Estimates only: a machine-learned model predicted what each named method would give, and no value below is a calculation or measurement. Some random noise has been added.

Turning to nickel(001) on TiO2-terminated cubic perovskite-structured strontium titanate (001) with S at 2.6 atoms per nm² where the two meet (remark: this method failed a lab check: a work of adhesion's change between two substrates), the ML-r²SCAN+rVV10 work of adhesion (energy per area to part the interface into relaxed surfaces, leaving the impurity where the energy is lower) amounts to about 0.6 J/m².
Estimated relaxed separation work for tantalum(110)/rock salt-structured barium oxide (110) with 10.5 atoms of Mg per square nanometre between film and substrate (remark: not checked against measurements) (ML-r2SCAN meta-GGA): 0.9 J/m².
The entry for the silver(111)/rutile-structured osmium dioxide (101) interface after the addition of 2.0e14 atoms/cm² of H (remark: this method has passed no lab check, and failed one on pairs that react) records the ML-r²SCAN+rVV10 film-substrate work of separation (including relaxation, with the impurity remaining on the surface where it is more stable) as 0.8 J/m².
The table lists the ML-r2SCAN meta-GGA work of separation (relaxed, with the impurity staying on whichever surface gives the lower energy) for platinum(001) on thortveitite-structured yttrium disilicate (110) with an amount of Ti equivalent to 0.70 ML where the two meet (remark: not checked against measurements) as 1.2 J/m².
With ML-r²SCAN+rVV10, the relaxed separation work for the bismuth(0001)-on-anti-anatase-structured dimolybdenum nitride (100) interface carrying an amount of C equivalent to 2.14 ML (remark: this method has passed no lab check, and failed one on pairs that react) is about 0.35 J/m².
The short answer is that the ML-r²SCAN+rVV10 relaxed separation energy per unit area for strontium(111) deposited over a sheet density of 2.6e14 H atoms per cm² on C-terminated tungsten carbide-structured tungsten carbide (0001) (remark: this method has passed no lab check, and failed one on pairs that react) is 2.9 J/m².
Checked the ML-r2SCAN meta-GGA work of adhesion (energy per area to part the interface into relaxed surfaces, leaving the impurity where the energy is lower) for cadmium(0001) bonded to rhenium diboride-structured rhenium diboride (101̄0) with an amount of N equivalent to 0.38 ML in between (remark: not checked against measurements) and got 1.16 J/m².
We consider a film of gold(001) on caesium chloride-structured ruthenium monosilicide (110) with S at 9.8 atoms per nm² at the interface (remark: this method has passed no lab check, and failed one on pairs that react), for which the ML-r²SCAN+rVV10 relaxed work of separation (impurity left on the energetically preferred surface) is about 0.64 J/m².
For the antimony(0001)/MnP-structured nickel germanide (011) interface with 1.1e15 Si atoms per square centimetre (remark: this method has passed no lab check, and failed one on pairs that react), the relaxed separation work (lower of the values for leaving the impurity on the film or on the substrate) expected from ML-r²SCAN+rVV10 is 0.51 J/m².
Density functional theory with ML-r2SCAN meta-GGA puts the film-substrate work of separation (including relaxation, with the impurity remaining on the surface where it is more stable) for an interface holding an amount of Ti equivalent to 0.67 ML between hafnium(0001) and anti-CdI2-structured tantalum hemicarbide (011̄1) (remark: not checked against measurements) at 3.81 J/m².
We report the ML-r²SCAN+rVV10 relaxed separation work for the thallium(0001)/Ti-terminated 211 MAX-structured Ti₂AlC(0001) interface with Al at a dose of 1.1e15 cm^-2 (remark: this method has passed no lab check, and failed one on pairs that react) as 1.40 J/m².
ML-r²SCAN+rVV10 | the iridium(111)/rock salt-structured potassium chloride (001) boundary decorated with 1/3 ML of C (remark: this method failed a lab check: a work of adhesion's change between two substrates) | work of separation after relaxation | 0.5 J/m²
When iridium(001) on fluorite-structured calcium fluoride (111) with 7.9 F atoms per square nanometre where the two meet (remark: not checked against measurements) is treated with ML-r2SCAN meta-GGA, the interfacial work of separation is 0.35 J/m².
System: indium(101) on zirconia(111) (baddeleyite type) with B at 0.62 monolayer coverage where the two meet (remark: this method failed a lab check: a work of adhesion's change between two substrates); functional: ML-r²SCAN+rVV10; interfacial work of separation (both surfaces relaxed, impurity retained by the one that binds it more strongly): about 0.9 J/m².
